Formula	Space group	Functional	Remark	Result
hexagonal LaPdAs	P-6m2	ML-r²SCAN	-	resistivity–mean free path product along the worst axis 87 ×10⁻¹⁶ Ω m²
orthorhombic W11Sn	Cmmm	ML-r²SCAN	-	volume-normalized absorption cross section of a small nanosphere in water (400–700 nm) 9 μm²/μm³
hexagonal Zr2In	P63/mmc	ML-r²SCAN	probably metallic, and in good metals electrons carry most of the heat	minimum phonon thermal conductivity 0.70 W/(m K)
orthorhombic NiAuGe	Pnma	ML-r²SCAN	-	Young's modulus 81 GPa